All values below are estimates from a machine-learned model of what the named method would give, not calculations or measurements. Some random noise has been added.

In ML-estimated HSE06, the neutral complex binding energy associated with a pair of adjacent defects in ZnO (P63mc) comprising the Ti_Zn substitutional defect and the Si_O substitutional defect is 1.81 eV.
In this work, the defect-defect binding energy for an interstitial Ru atom directly beside Y occupying one Ca site in fluorite CaF2 (remark: all defects neutral) at the ML-estimated HSE06 level is 0.2 eV.
ML-estimated HSE06 | a complex of one Fe atom in an interstitial position and S occupying one As site at nearest-neighbour separation in AlAs | pair binding energy (energy of the isolated neutral defects minus that of the neutral pair) | 0.4 eV
Checked the ML-estimated HSE06 pair stabilization energy (energy saved by combining two neutral defects into a neutral complex) for the Pd-on-Ga substitution as a nearest neighbour of Na occupying one Ga site in Ga2O3 and got 1.56 eV.
The defect-pair binding energy (all species neutral, positive for attraction) obtained with ML-estimated HSE06 for the nearest-neighbour configuration of As at a site normally held by S and the V_S defect in bulk 2H-MoS2 is 1.4 eV.
For cubic BN with Na at a site normally held by B sitting right next to a single Cu atom replacing B, the association energy (energy released on pairing, with all species neutral) at the ML-estimated HSE06 level of theory is 0.4 eV.
Going by ML-estimated HSE06, the defect-pair binding energy (all species neutral, positive for attraction) for one Ba atom in place of a host Sn atom directly beside one Ni atom in an interstitial position in SnO2 should be 4.41 eV.
ML-estimated HSE06 predicts the pair binding energy (neutral charge states, negative if unbound) for one Au atom in place of a host Mo atom paired with the Au-on-Mo substitution at nearest-neighbour distance in monolayer MoSe2 to be 1.60 eV.
When one Ta atom in place of a host Hf atom and Li at an interstitial site side by side in monoclinic HfO2 is treated with ML-estimated HSE06, the defect-pair binding energy (all species neutral, positive for attraction) is 0.9 eV.
For a system consisting of one Se atom in place of a host N atom adjacent to Se substituting for N in β-Si3N4, the ML-estimated HSE06 neutral binding energy (referenced to the two isolated neutral defects, positive if pairing is favoured) is 0.47 eV.
Entry for the V_Te defect as a nearest neighbour of substitutional As on the Te site in monolayer MoTe2: ML-estimated HSE06 pair stabilization energy (energy saved by combining two neutral defects into a neutral complex) = about 0.5 eV.
The entry for a single In atom replacing Mo in the first coordination shell of the W adatom in monolayer MoS2 records the ML-estimated HSE06 binding energy (separated minus paired, all defects neutral) as about 1.9 eV.
The ML-estimated HSE06 value of the binding energy for the Ru_Cu substitutional defect adjacent to the V_O defect in cuprite Cu2O (remark: all defects neutral) is about 0.6 eV.
According to ML-estimated HSE06, the neutral-pair binding energy (positive when the pair is more stable than its separate neutral parts) for a pair of adjacent defects in HfSiO4 (I41/amd) comprising a single Bi atom replacing Hf and Mo at an interstitial site equals about 2.7 eV.
For the nearest-neighbour configuration of a monovacancy and the F_i defect in diamond, the pair binding energy (energy of the isolated neutral defects minus that of the neutral pair) expected from ML-estimated HSE06 is about 9.2 eV.
